Calculated results with some random noise added

[approximate DFT-HSE06] monoclinic ZrO2 in P21/c, Cl on O's site next to F on O's site (remark: the host may rearrange around Cl_O(+3)): binding energy (energy released on pairing) for Cl_O⁺³ + F_O⁺¹ -> (Cl_O-F_O)⁺⁴ = -0.27 eV
[approximate DFT-HSE06] 2H-WS2 in P63/mmc, Re on W's site next to a vacancy of W (remark: the donor level of Re_W is probably too deep): binding energy (energy released on pairing) for Re_W⁰ + v_W⁻² -> (Re_W-v_W)⁻² = 1.22 eV
[approximate DFT-HSE06] 4H-SiC in P63mc, Ga on Si's site next to interstitial C: binding energy (energy released on pairing) for EF at the CBM = -0.3 eV
[approximate DFT-HSE06] diamond cubic Si in Fd-3m, Pt_Si-Li_i complex (remark: at or just beyond a band edge in HSE06): (+1/+2) charge transition level above the VBM = -0.38 eV